Surrogate-model predictions

According to ML-r2SCAN+rVV10, the GaPO$_{4}$(01$\bar{1}$2) (berlinite type)/Zr(0001) interface (remark: this method failed a lab check: a work of adhesion's change between two substrates) has a work of separation of 2.51 J/m².

According to ML-r2SCAN+rVV10, I-42d CuInSe2(110) on R-3m NaInSe2(11-20) has a work of separation of 0.82 J/m².

At the ML-r2SCAN+rVV10 level, PtS$_{2}$(0001) (P$\bar{3}$m1) on a 6H SiC(0001)B substrate shows a work of separation of 0.86 J/m².

At the ML-r2SCAN+rVV10 level, RbLuS$_{2}$(10$\bar{1}$1) (R$\bar{3}$m) on a MgAl$_{2}$C$_{2}$(10$\bar{1}$1) (P$\bar{3}$m1) substrate shows a work of separation of 0.57 J/m².

According to ML-r2SCAN+rVV10, PdHg(110) (P4/mmm) on a Zn(0001) (P6$_{3}$/mmc) substrate has a work of separation of 1.67 J/m².

At the ML-r2SCAN+rVV10 level, PtSn$_{2}$(111) (Fm$\bar{3}$m) on an YbIn(111) (Pm$\bar{3}$m) substrate shows a work of separation of 1.67 J/m².

According to ML-r2SCAN+rVV10, ZrGe(110) (Pnma) on a K$_{3}$OI(100) (Pm$\bar{3}$m) substrate (remark: this method failed a lab check: work of separation) has a work of separation of 1.72 J/m².

At the ML-r2SCAN+rVV10 level, Cd(0001) on TiO2(001) (anatase structure) (remark: this method failed a lab check: a work of adhesion's change between two substrates) shows a work of separation of 0.53 J/m².